# Learned estimates of DFT results for materials that may not exist (not calculations)

- Cs6MgO4 (P63mc): ML-r2SCAN+rVV10 energy of formation -1.5 eV per atom
- Sr2SnO4 (Cmce, No. 64), silicon atom occupying a strontium lattice site (SiSr): ML-r2SCAN with HSE06 band edges (remark: further charges may be stable) transition level above valence band (+1/0) 3.5 eV
- single-layer WSe2 in contact with TiS2: ML-r2SCAN+rVV10 with HSE06 band edges (remark: this method failed a lab check) electron barrier 1.9 eV
- PrCrO3 (Pnma): ML-HSE06 hybrid DFT (remark: 4f levels left out) estimated band gap 4.3 eV
- Sc3Ga2Ni9Au2 (R-3m, No. 166): ML-DFT (PBEsol) bulk modulus 168 GPa
- crystalline ZrO deposited on a-Al2O3: ML-r2SCAN meta-GGA (remark: a learned potential made the glass; this method failed a lab check) effective work function 3.6 eV
- Mg2SbN3 (C2/c), (11-1) surface: ML-r2SCAN meta-GGA ionization potential 4.7 eV
- La23Th3Sc3 (P-4m2, No. 115), Sc_La–La_Sc double antisite, charge: 0: ML-r2SCAN meta-GGA energy to exchange two nearby atoms -0.2 eV
- AlSb3O6 (Pm-3n): ML-r2SCAN meta-GGA bulk modulus 77 GPa
- Cs2LiPO4 (Pnma): ML-r2SCAN meta-GGA static permittivity 8
- LiFeO(PO4) (P-1, No. 2): ML-r2SCAN+U mean electron mass 4 electron masses
- BaYAgSe2S (Cmcm, No. 63): ML-r2SCAN+rVV10 hole mass 0.7 m_e
- CaY4Bi5 (I4/m, No. 87): ML-r2SCAN meta-GGA energy of formation -1.1 eV per atom
- La3Mg4Pt4 (Immm, No. 71), (011) facet: ML-r2SCAN meta-GGA surface energy 1.0 J/m²
- Y2Ga2Se (R-3m, No. 166): ML-HSE06 hybrid DFT estimated band gap 0.0 eV
- K2Cu5Si4O14 (P-1, No. 2): ML-PBEsol+U static permittivity 7
- Pt2Si on ZnTe(001): ML-r2SCAN meta-GGA interface energy 1.0 J/m²
- CrRhO4 (P2/c, No. 13): ML-r2SCAN meta-GGA plasma frequency 1.6 eV
- YSc2Al4Mo12 (P-62m, No. 189): ML-r2SCAN meta-GGA shear modulus 66 GPa
- Sr2Pt6SiP (P4/mmm, No. 123): ML-r2SCAN meta-GGA energy of formation -0.9 eV per atom
- I4/mmm La2BiO2(103) on Fm-3m Li3Sb(110), fit 4: ML-r2SCAN+rVV10 with HSE06 band edges (remark: this method failed a lab check) electron barrier 0.7 eV
- Ra6Sr7F26 (C2/m, No. 12): ML-HSE06 hybrid DFT estimated band gap 8.2 eV
- K5NpS6 (C2/m, No. 12): ML-HSE06 hybrid DFT estimated band gap 1.6 eV
- Rb3Y7Cu9HS17 (Pmm2, No. 25): ML-r2SCAN+rVV10, without spin-orbit coupling, over all directions mean electron mass 0.8 electron masses
- BaO (Fm-3m, No. 225): ML-r2SCAN meta-GGA mean linear thermal expansion at 300 K 16 ppm/K
- F-43m DyNiSb(100) on F-43m BeS(110): ML-r2SCAN+rVV10 with HSE06 band edges (remark: 4f levels left out) valence offset (film less substrate) 2.7 eV
- amorphous Zr-Si-Lu-O (cation ratio Zr:Si:Lu = 66:20:14): ML-r2SCAN+rVV10 (remark: a learned potential made the glass) formation energy -3.5 eV/atom
- SmCu8Sb7S23 (P2/c, No. 13), neutral sulfur vacancy (VS), in the sulfur-rich limit: ML-r2SCAN+rVV10 defect formation energy 0.5 eV
- amorphous B44N28H28 at 3.210 g/cm³: ML-r2SCAN+rVV10 (remark: a learned potential made the glass) formation energy -0.3 eV/atom
- GaAs0.625Sb0.375–CdSe heterointerface, coherently strained to (001)-oriented InP: ML-HSE06+SOC (remark: this method failed a lab check) electron barrier from the first layer into the second -0.4 eV
- CdSbO2F (Cmcm, No. 63), fluorine vacancy (VF): ML-HSE06 hybrid DFT (remark: further charges may be stable) transition level above valence band (0/-1) 2.9 eV
- Ca6N2S3 (R-3c, No. 167): ML-HSE06 hybrid DFT electronic permittivity 4.8